Surrogate-model predictions for known or invented materials (not first-principles results).

When MgBa<sub>2</sub>P<sub>2</sub> in Cmc2<sub>1</sub>, orthorhombic is calculated with ML-r2SCAN (remark: without LO-TO splitting), the highest-frequency Γ mode without LO–TO splitting is 296 1/cm.
We ran ML-r2SCAN on a cubic K<sub>2</sub>Cd<sub>2</sub>S<sub>3</sub>O<sub>12</sub>(1 0 0) slab and found that its ionization energy is 6.7 eV.
When the LuSi/InP(110) interface is calculated with ML-r2SCAN, the γ<sub>int</sub> is -0.2 J/m2.
We ran ML-r2SCAN on a NiTi<sub>2</sub>P<sub>2</sub>(10-11) slab in P6<sub>3</sub>/mmc, hexagonal and found that its O adsorption energy (r2SCAN) is -2.0 eV.
When Ag<sub>2</sub>CdBr<sub>4</sub> in C2/m, monoclinic is calculated with ML-r2SCAN+rVV10, the effective mass of holes is 1.5 mₑ.
We ran ML-r2SCAN on CeLiSi<sub>2</sub> in Pnma, orthorhombic and found that its plasma energy is 1.5 eV.
When SiO<sub>2</sub>–Lu<sub>2</sub>O<sub>3</sub>–TiO<sub>2</sub> glass (77 mol% SiO<sub>2</sub>, 14.9 mol% Lu<sub>2</sub>O<sub>3</sub>, 8 mol% TiO<sub>2</sub>) is calculated with ML-r2SCAN+rVV10 (remark: a learned potential made the glass), the energy of formation from the elements is -3.2 eV/atom.
When Ta<sub>2</sub>O<sub>5</sub>–Al<sub>2</sub>O<sub>3</sub>–La<sub>2</sub>O<sub>3</sub>–SiO<sub>2</sub> glass (46.6 mol% Ta<sub>2</sub>O<sub>5</sub>, 26.2 mol% Al<sub>2</sub>O<sub>3</sub>, 21.4 mol% La<sub>2</sub>O<sub>3</sub>, 5.8 mol% SiO<sub>2</sub>) is calculated with ML-r2SCAN (remark: a learned potential made the glass), the form. energy is -3.2 eV/atom.